Q: What does ML-HSE06 with spin–orbit coupling give for the In₀.₄₃₇₅Ga₀.₅₆₂₅As₀.₉₃₇₅Sb₀.₀₆₂₅–In₀.₄₃₇₅Al₀.₅Ga₀.₀₆₂₅As₀.₇₅Sb₀.₂₅ heterointerface (substrate: InP(001)) (remark: this method failed a lab check)?
A: The hole barrier from the first layer into the second is 0.01 eV.

Q: What does ML-r2SCAN+rVV10 give for ML WSSe (S side down) on a ruthenium aluminide (110) electrode?
A: The unrelaxed work of separation is 1.39 J/m².

Q: What does ML-DFT-r2SCAN give for tetragonal SnMg₃P₂Se₂ in P4̄m2?
A: The electronic permittivity by r2SCAN is 5.91.

Task: estimate the ML-HSE06 on a learned potential's paths result for Mo migration by the interstitial mechanism in W2MoTe6 in P-6m2 (path: the easiest).
Answer: migration barrier 0.96 eV

Q: What does ML-DFT-r2SCAN give for the orthorhombic CoTiGe (100) surface in Pnma?
A: The surface energy is 2.22 J/m².

Q: What does ML-r2SCAN+U give for triclinic ScNiN₃ in P1̄ (remark: without LO-TO splitting)?
A: The highest zone-center phonon frequency is 1738 cm⁻¹.

Task: estimate the ML-DFT-r2SCAN result for the Mg–Pt exchange defect in rhombohedral PtMgF₆ in R3̄ (charge: 0).
Answer: energy to exchange two nearby atoms 2.69 eV

Task: estimate the ML-optB86b-vdW result for trigonal SnCoTe in P3̄m1.
Answer: predicted band gap 0.00 eV

Q: What does ML-r2SCAN+rVV10 with HSE06 band edges give for the Ru_Bi defect in rhombohedral Bi₂TeS₂ in R3m (remark: further charges may be stable)?
A: The transition level above valence band (+1/0) is 0.54 eV.

Task: estimate the ML-r2SCAN with HSE06 band edges result for V on Co's site in C16H20CoN14 in P-1 (remark: further charges may be stable).
Answer: transition level above valence band (0/-1) 3.69 eV

Q: What does ML-DFT-r2SCAN give for monoclinic Cu₄CdGe₂SeS₆ in Pc?
A: The hole mass is 1.05 m_e.

Task: estimate the ML-DFT-r2SCAN result for VNi2 on AlGaN2(000-1).
Answer: interface energy 1.74 J/m²

Q: What does ML-DFT-r2SCAN give for a dilute Pd solute in Au in Fm-3m?
A: The heat of solution from its element is -0.25 eV.

Q: What does ML-HSE06 with spin–orbit coupling give for the Ga₀.₈₇₅In₀.₁₂₅N–Ga₀.₄₃₇₅Al₀.₅₆₂₅N heterointerface (substrate: InN(0001)) (remark: this method failed a lab check)?
A: The hole barrier from the first layer into the second is 0.27 eV.

Q: What does ML-DFT-r2SCAN give for SrTa2Ga2 in Fddd?
A: The shear modulus is 45.1 GPa.

Q: What does ML-r2SCAN+U give for triclinic CoCdP₂O₇ in P1?
A: The formation energy is -2.19 eV per atom.

Q: What does ML-DFT-r2SCAN give for triclinic RhLa₁₆Hg₁₅O₁₆Se₁₆ in P1?
A: The bulk modulus is 53 GPa.

Q: What does ML-DFT-r2SCAN give for orthorhombic Sn₂MgCa₂Li₄N₆ in Fmmm?
A: The shear modulus is 72 GPa.

Q: What does ML-DFT-r2SCAN give for the orthorhombic TiHf₂ScN₅ (130) surface in Cmcm?
A: The ionization potential is 3.98 eV.

Q: What does ML-DFT-r2SCAN give for monoclinic Sn₂PaK₃S₆ in C2?
A: The formation energy is -1.32 eV per atom.

Q: What does ML-r2SCAN+U give for cubic ThNaFr₂I₆ in Fm3̄m?
A: The predicted band gap is 1.46 eV.

Task: estimate the ML-DFT-r2SCAN result for cubic Mg₃SrBa₂ in F4̄3m.
Answer: predicted band gap 0.00 eV

Task: estimate the ML-r2SCAN+rVV10 with HSE06 band edges result for the Sb_Ge defect in triclinic sodium germanate (Na₂GeO₃) in P1̄ (remark: further charges may be stable).
Answer: transition level above valence band (+1/0) 3.08 eV

Task: estimate the ML-r2SCAN+rVV10 result for a magnesium silicon arsenide (101) [I4̄2d]/indium(I) iodide (111) [Cmcm] stack (remark: this method failed a lab check).
Answer: work of separation 0.66 J/m²